Properties predicted by machine learning for known or invented materials (not calculations).

Calculations on crystalline Ti3ScN4 on amorphous ZrO2 with ML-r2SCAN (remark: a learned potential made the glass) yield a work of separation W$_{sep}$ without relaxation of 1.98 J m-2. Calculations on Zn3Rh on amorphous SiO2 with ML-r2SCAN (remark: a learned potential made the glass) yield a work of separation W$_{sep}$ without relaxation of 0.27 J m-2. With ML-r2SCAN, we obtain for alumina with a crystalline tantalum carbide metal gate, with 7 O/nm² at the interface (remark: a learned potential made the glass) a work of separation W$_{sep}$ without relaxation of 1.79 J m-2. With ML-r2SCAN, we obtain for PtMn on amorphous SiO2 (remark: a learned potential made the glass) a work of separation W$_{sep}$ without relaxation of 0.77 J m-2. With ML-r2SCAN, we obtain for zirconia with a crystalline zirconium carbide metal gate (remark: a learned potential made the glass) a work of separation W$_{sep}$ without relaxation of 2.08 J m-2. Calculations on crystalline Hf3TiN4 on amorphous ZrO2 with 2 O/nm² between them with ML-r2SCAN (remark: a learned potential made the glass) yield a work of separation W$_{sep}$ without relaxation of 4.59 J m-2. Calculations on zirconia with a crystalline Mo$_3$ScN$_4$ metal gate with ML-r2SCAN (remark: a learned potential made the glass) yield a work of separation W$_{sep}$ without relaxation of 2.30 J m-2. With ML-r2SCAN, we obtain for hafnium oxide with an YIr metal gate (remark: a learned potential made the glass) a work of separation W$_{sep}$ without relaxation of 3.23 J m-2. With ML-r2SCAN, we obtain for SbAu on amorphous ZrO2 (remark: a learned potential made the glass) a work of separation W$_{sep}$ without relaxation of 0.34 J m-2. With ML-r2SCAN, we obtain for crystalline Ti3Mo on amorphous ZrO2 with 7 O/nm² between them (remark: a learned potential made the glass) a work of separation W$_{sep}$ without relaxation of 3.50 J m-2. With ML-r2SCAN, we obtain for largely disordered Cu3Zr on amorphous ZrO2 (remark: a learned potential made the glass) a work of separation W$_{sep}$ without relaxation of 3.35 J m-2. With ML-r2SCAN, we obtain for alumina with a RuZr metal gate (remark: a learned potential made the glass) a work of separation W$_{sep}$ without relaxation of 2.93 J m-2.